None of the values below was calculated or measured; each is a machine-learned estimate of what the named method would yield. Some random noise has been added.

What does ML-predicted hybrid DFT (HSE06) give for the complex binding energy (positive if bound) for neutral pair from neutral constituents of a defect pair of a substitutional Sb atom and a substitutional Y atom in α-germanium? 1.5 eV.
Next is a cluster of one Ga substituted next to a vacancy in silicon-I after capturing the N_i defect, where ML-predicted hybrid DFT (HSE06) puts the interstitial trapping energy (energy before capture minus energy after, neutral charge states throughout) at 4.7 eV.
Density functional theory with ML-predicted hybrid DFT (HSE06) puts the cluster binding energy (isolated neutral vacancy and dopants minus the neutral cluster) for a vacancy whose nearest neighbours include one In and one Be in diamond-cubic Ge (No. 227) at about 2.11 eV.
Question: For the vacancy-dopant cluster GeNV in diamond cubic Si (Fd-3m, #227) (remark: all defects neutral), what is the total vacancy-dopant binding energy in ML-predicted hybrid DFT (HSE06)? Answer: about 3.0 eV.
Result for diamond-cubic Ge (Fd-3m) containing an extra Cu atom between lattice sites attached to the C2V cluster, ML-predicted hybrid DFT (HSE06) level, neutral-interstitial binding energy: about 3.8 eV.
With exchange and correlation described by ML-predicted hybrid DFT (HSE06), the binding energy of the added interstitial for one Nb atom in an interstitial position held at the dopant-decorated vacancy GaV in germanium (remark: all defects neutral) is about 2.9 eV.
The binding energy E_b for neutral defects (energy cost of separating the pair) that ML-predicted hybrid DFT (HSE06) assigns to an Au interstitial defect adjacent to a B interstitial defect (Au_{i}–B_{i}) in Ge is 1.33 eV.
Estimated binding energy (positive if they attract) (between neutral defects) for the complex formed by an interstitial vanadium atom and silver incorporated on the silicon sublattice in zinc blende Si₀.₅Ge₀.₅ (ordered alloy) (ML-predicted hybrid DFT (HSE06)): 1.8 eV.
Based on ML-predicted hybrid DFT (HSE06), the binding energy E$_b$ (neutral defects, energy released on pairing) for a Bi atom occupying a Ge lattice site next to a Hf atom occupying a Ge lattice site in zinc blende GeSi (chemically ordered alloy) is estimated at 0.8 eV.
ML-predicted hybrid DFT (HSE06) binding energy of the complex (positive if bound) for neutral pair from neutral constituents for Cr on Si's site next to Cu on Ge's site in zinc-blende SiGe (F-43m, an ordered alloy): 0.8 eV.
For a system consisting of the F-Na pair ($\mathrm{F_{Ge}}$–$\mathrm{Na_{i}}$) in zinc-blende Si$_{0.5}$Ge$_{0.5}$ (ordered arrangement of the alloy atoms), the ML-predicted hybrid DFT (HSE06) binding energy of the complex for neutral pair from neutral constituents (positive if bound) is 2.0 eV.
The predicted E_bind for neutral pair from neutral constituents (isolated defects minus complex) for interstitial Hf next to interstitial Nb in diamond-cubic Ge (Fd-3m), using ML-predicted hybrid DFT (HSE06), is 1.37 eV.
In the ML-predicted hybrid DFT (HSE06) description of a substitutional O dopant complexed with a S interstitial in diamond cubic Si (Fd-3m), the pairing energy for neutral defects (positive = bound) is about 3.05 eV.
For a defect pair of ruthenium on the silicon site and barium on the germanium site in zinc blende Si0.5Ge0.5 (ordered alloy phase), the ML-predicted hybrid DFT (HSE06) binding energy (positive if they attract) (between neutral defects) is 1.8 eV.
For the complex formed by substitutional Li and the B interstitial in germanium, ML-predicted hybrid DFT (HSE06) gives the binding energy of the complex for neutral pair from neutral constituents (energy cost of separating the pair) as 4.4 eV.
If you need the binding energy of the added interstitial for the defect in α-Ge made by adding the Mn_i defect to a vacancy decorated with three N on adjacent substitutional sites (remark: all defects neutral), ML-predicted hybrid DFT (HSE06) gives 2.33 eV.
ML-predicted hybrid DFT (HSE06) predicts the stepwise interstitial binding energy for interstitial Ni attached to a monovacancy with three As substituted in its first shell in diamond cubic Si (Fd-3m) (remark: all defects neutral) to be 2.45 eV.
